Machine-learning estimates for known or invented materials (not calculations)

Calculations on magnesium nitride (10-15) (P63/mmc, No. 194) (from the bulk band edges) with ML-HSE yield an E_vac − E_VBM of 4.47 eV.
With ML-HSE, we obtain for La3Y3ScGaO12 (011) (P2/m, No. 10) (from the bulk band edges) an E_vac − E_VBM of 6.19 eV.
With ML-r²SCAN, we obtain for CaMg2O6 (001) (I41/a, No. 88) (from the bulk band edges) an E_vac − E_VBM of 5.76 eV.
With ML-r²SCAN, we obtain for the (112) surface of BeAl2O4 (Imma) (from the bulk band edges) an E_vac − E_VBM of 7.55 eV.
Calculations on indium arsenate (112) (Cmcm, No. 63) (from the bulk band edges) with ML-HSE yield an E_vac − E_VBM of 9.10 eV.
With ML-r²SCAN, we obtain for BaYMg3GaS7 (21-30) (P63mc, No. 186) (from the bulk band edges) an E_vac − E_VBM of 6.01 eV.
With ML-r²SCAN, we obtain for barium zirconate (210) (Pnma, No. 62) (from the bulk band edges) an E_vac − E_VBM of 5.82 eV.
Calculations on BeZn2Re2F14 (11-3) (C2/m, No. 12) (from the bulk band edges) with ML-r²SCAN yield an E_vac − E_VBM of 7.61 eV.
With ML-HSE, we obtain for AlRhO3 (100) (Pnma, No. 62) (from the bulk band edges) an E_vac − E_VBM of 6.43 eV.
Calculations on the (001) surface of Sr2LaNbO6 (C2/m) (from the bulk band edges) with ML-HSE yield an E_vac − E_VBM of 4.16 eV.
Calculations on the (001) surface of ZrO2 (P21/c) (from the bulk band edges) with ML-HSE yield an E_vac − E_VBM of 8.32 eV.
Calculations on β-bismuth trifluoride (100) (from the bulk band edges) with ML-HSE yield an E_vac − E_VBM of 8.82 eV.
Calculations on the (312) surface of Sr3TiO5 (I4/mcm) (from the bulk band edges) with ML-r²SCAN yield an E_vac − E_VBM of 3.26 eV.
Calculations on CdSi5As2 (111) (P-4m2, No. 115) (from the bulk band edges) with ML-r2SCAN+rVV10 yield an E_vac − E_VBM of 4.81 eV.
Calculations on Sr6PtAs2O12Cl2 (0001) (P-3m1, No. 164) (from the bulk band edges) with ML-r²SCAN yield an E_vac − E_VBM of 6.20 eV.
With ML-r2SCAN+rVV10, we obtain for the (012) surface of C4H8Li2O8 (P-1) (from the bulk band edges) an E_vac − E_VBM of 6.91 eV.